Calculated results with some random noise added

approximate r2SCAN gives the +2 state of interstitial S in ZrSiO4 (I41/amd) (zircon-type) a migration enthalpy (along [0 0 1]) of 1.51 eV.

approximate r2SCAN gives the 0 state of C_O + V_O complex in polar orthorhombic HfO2 a rate-limiting migration barrier (along [0 0 1]) of 1.31 eV.

approximate r2SCAN gives the +1 state of Ti_i in GaP (F-43m) (zinc-blende, unpaired electrons: 3) a rate-limiting migration barrier (in all three dimensions) of 1.92 eV.

approximate r2SCAN gives N migration by the vacancy mechanism in BeO (P63mc) (wurtzite, on O's site, paired with a vacancy of O, charge +1) an activation energy for migration (within the (0 0 1) plane) of 2.96 eV.

approximate HSE06 predicts that interstitial Cu atoms in the +2 charge state in CaF2 (Fm-3m) (fluorite-type, unpaired electrons: 1) has a kinetic barrier to long-range diffusion (in all three dimensions) of 2.19 eV.

approximate HSE06 gives Pd_i^0 in ZnS (zinc-blende) a long-range migration barrier (in all three dimensions) of 0.45 eV.

approximate HSE06 gives the +1 state of Ru atom at an interstitial site in BN (P63/mmc) (hexagonal, unpaired electrons: 1) (remark: If the spin changes on the way, to 3 unpaired electrons, the barrier in r2SCAN could be as low as 1.15 eV; If the spin changes on the way, to 3 unpaired electrons, the barrier in HSE06 could be as low as 1.23 eV) a kinetic barrier to long-range diffusion (within the (0 0 1) plane) of 1.96 eV.

approximate r2SCAN gives Zr interstitial [+4] in ZnO (P63mc) (wurtzite) (remark: In r2SCAN another form that isn't compact lies up to 0.4 eV below the one that the barrier counts from) a migration barrier (within the (0 0 1) plane) of 1.62 eV.

approximate r2SCAN gives Sr(Ti) diffusing via V(Ti) in the -6 charge state in TiO2 (anatase) (remark: The guest and the vacancy have formal charges of one sign, so they may repel, and be kept together only by the definition) a migration energy (along [1 0 0]) of 1.68 eV.

approximate r2SCAN predicts that interstitial W [+2] in Si2N2O (orthorhombic, unpaired electrons: 2) (remark: If the spin changes on the way, to 4 unpaired electrons, the barrier in r2SCAN could be as low as 0.76 eV; If the spin changes on the way, to 4 unpaired electrons, the barrier in HSE06 could be as low as 0.77 eV) has a hopping barrier for long-range diffusion (along [0 0 1]) of 1 eV.

approximate r2SCAN predicts that the interstitial Cl atom, q = +1 in silicon (remark: The program warned of excitonic_instability at the lowest form or on the highest hop, so an electronic state may not be the lowest; At the highest saddle the closed shell isn't the lowest electronic state) has a migration barrier (in all three dimensions) of 1.68 eV.

approximate r2SCAN gives interstitially diffusing Cl carrying total charge +1 in GaN (wurtzite) a migration barrier (in all three dimensions) of 1.31 eV.

approximate r2SCAN gives interstitial Sb atoms in charge state +5 in bixbyite Sc2O3 (remark: r2SCAN's barrier changed by +0.54 eV from the smaller supercell to the larger, so it may not be converged in the cell's size) a hopping barrier for long-range diffusion (in all three dimensions) of 2.99 eV.

approximate r2SCAN gives As in interstitial configuration [+1] in diamond (unpaired electrons: 2) (remark: If the spin changes on the way, to 0 unpaired electrons, the barrier in r2SCAN could be as low as 7.98 eV; If the spin changes on the way, to 0 unpaired electrons, the barrier in HSE06 could be as low as 7.86 eV) a hopping barrier for long-range diffusion (in all three dimensions) of 8.06 eV.

approximate r2SCAN predicts that interstitially diffusing Na in the +1 charge state in SnO (P4/nmm) (tetragonal) has an activation energy for migration (within the (0 0 1) plane) of 0.66 eV.

approximate r2SCAN predicts that Zn_int^0 in HfSiO4 (zircon-type) has a rate-limiting migration barrier (along [0 0 1]) of 0.53 eV.

approximate HSE06 gives Sc migration by the vacancy mechanism in GaSb (F-43m) (zinc-blende, on Ga's site, paired with a vacancy of Ga, charge -3) a migration barrier (in all three dimensions) of 1.36 eV.

approximate r2SCAN gives vacancy-mediated Mg diffusion in Al (Fm-3m) (fcc, on Al's site, paired with a vacancy of Al) a migration energy (in all three dimensions) of 0.76 eV.

approximate r2SCAN gives Co in interstitial configuration in the +2 charge state in rutile SnO2 (unpaired electrons: 3) a migration energy (along [0 0 1]) of 0.2 eV.

approximate HSE06 predicts that mobile interstitial N carrying total charge -3 in LiTaO3 (rhombohedral) has a long-range migration barrier (in all three dimensions) of 1.4 eV.